Surrogate-model predictions for known or invented materials.

ML-DFT (r2SCAN) run on interface between Co3Bi and a-ZrO2, with 7 interfacial O atoms per nm² (remark: a learned potential made the glass) finished: unrelaxed W_sep = 1.86 J/m²
ML-DFT (r2SCAN) run on interface between crystalline W3Al and a-HfO2, with 7 interfacial O atoms per nm² (remark: a learned potential made the glass) finished: unrelaxed W_sep = 2.97 J/m²
ML-DFT (r2SCAN) run on interface between Ca3Ta and a-ZrO2 (remark: a learned potential made the glass) finished: unrelaxed W_sep = 3.48 J/m²
ML-DFT (r2SCAN) run on largely disordered IrLu on amorphous ZrO2 with 2 O/nm² between them (remark: a learned potential made the glass) finished: unrelaxed W_sep = 4.92 J/m²